Q: What does ML-r2SCAN give for Ba3Nd2MnCoTe8 in P2_1/c, #14 (at a temperature of 300 K)?
A: The isotopically pure lattice thermal conductivity is 0.59 W/(m K).